Machine-learning estimates, not calculations

* c-Si, Na–Ni complex (Na_i–Ni_i): ML-predicted DFT-HSE06 pair binding energy (positive = bound) for (Na_i–Ni_i)[1+] formed from Na_i[1+] + Ni_i[0] 0.06 eV
* sinoite (Si2N2O), La–Mg complex (LaSi–MgSi): surrogate DFT-HSE06 pair binding energy (positive = bound) for (La_Si–Mg_Si)[3-] formed from La_Si[1-] + Mg_Si[2-] -1.17 eV
* wurtzite GaN [No. 186], Zr–Fe complex (Zr_Ga–Fe_i): ML-estimated DFT-HSE06 pair binding energy (positive = bound) for (Zr_Ga–Fe_i)[3+] formed from Zr_Ga[1+] + Fe_i[2+] -0.82 eV
* beta-Si3N4, La–Sb complex (LaSi–SbSi): estimated DFT-HSE06 pair binding energy (positive = bound) for (La_Si–Sb_Si)[4-] formed from La_Si[1-] + Sb_Si[3-] -0.87 eV